Estimates from a network trained on simulations (not first-principles results).

Rb₂K₂RaAs₂ (rubidium potassium radium arsenide) (R3̄m, rhombohedral) / ML-r²SCAN+rVV10 / formation enthalpy with spin-orbit coupling -0.62 eV per atom
SnAlVS4 (Imma) / ML-r²SCAN / formation enthalpy with spin-orbit coupling -0.96 eV per atom